Estimates, from a fitted model

For each compound: ML-estimated mean atomic volume [Å³]; ML-estimated formation enthalpy [eV/atom]
BaH$_{7}$C$_{3}$Se$_{3}$N$_{3}$O$_{3}$ = 14.24, -0.66
BaPbAu$_{2}$ = 26.6, -0.58
PtS4Cl6 [Pccn] = 26.4, -0.43
CsBaLaSe$_{3}$ = 36.4, -2.09
Sm6MgAl7Fe2Ge4 = 20.2, -0.65
CeNd = 33.8, -0.06
Sr$_{4}$O$_{3}$F$_{2}$ = 17.07, -3.45
Cs$_{3}$Ti$_{2}$F$_{9}$ = 18.54, -3.48